Within ML-r2SCAN+rVV10, HgS (I4_132, #214) (remark: without LO-TO splitting) is found to have a highest optical phonon frequency at Γ of 313 cm-1.
Within ML-r2SCAN, Ni4P2O9 (Pbam, #55) (remark: without LO-TO splitting) is found to have a highest optical phonon frequency at Γ of 1144 cm-1.
CsMgScSe2S (P2/m, #10) was studied in ML-r2SCAN (remark: without LO-TO splitting), where its highest optical phonon frequency at Γ equals 371 cm-1.
La2Mo3O12 (P2_1/c, #14) was studied in ML-r2SCAN0 (remark: without LO-TO splitting), where its highest optical phonon frequency at Γ equals 990 cm-1.
Tl2Cu2SiHgTe4Se5 (Pnma, #62) was studied in ML-r2SCAN+rVV10 (remark: without LO-TO splitting), where its highest optical phonon frequency at Γ equals 410 cm-1.
NaZnFeSbO8 (P1, #1) was studied in ML-PBEsol+U (remark: without LO-TO splitting), where its highest optical phonon frequency at Γ equals 906 cm-1.
Within ML-r2SCANh, RaSrW2O2N4 (Pc, #7) (remark: without LO-TO splitting) is found to have a highest optical phonon frequency at Γ of 1052 cm-1.
Within ML-r2SCAN+U, Hf2Ta2VO8 (C2/c) (remark: without LO-TO splitting) is found to have a highest optical phonon frequency at Γ of 737 cm-1.
Within ML-r2SCAN, Ge3Sb4 (P-43m) (remark: without LO-TO splitting) is found to have a highest optical phonon frequency at Γ of 229 cm-1.
Within ML-r2SCAN, MgMo2O4 (P1, #1) (remark: without LO-TO splitting) is found to have a highest optical phonon frequency at Γ of 634 cm-1.
Within ML-r2SCAN+rVV10, C4H6N2O7SSr (P-1) (remark: without LO-TO splitting) is found to have a highest optical phonon frequency at Γ of 3684 cm-1.
Within ML-r2SCAN+rVV10, Mg3Mn(BF4)8 (P2/m, #10) (remark: without LO-TO splitting) is found to have a highest optical phonon frequency at Γ of 1302 cm-1.
Within ML-r2SCAN+rVV10, ordered LiInTe0.5Se1.5 (Pm, #6) (remark: without LO-TO splitting) is found to have a highest optical phonon frequency at Γ of 368 cm-1.
Within ML-r2SCANh, K2In2CuAsSe7 (Fddd) (remark: without LO-TO splitting) is found to have a highest optical phonon frequency at Γ of 262 cm-1.
CoHg2Ge3O9 (R-3m) was studied in ML-r2SCAN+U (remark: without LO-TO splitting), where its highest optical phonon frequency at Γ equals 750 cm-1.
Within ML-r2SCAN, SO3 (Ama2, #40) (remark: without LO-TO splitting) is found to have a highest optical phonon frequency at Γ of 1432 cm-1.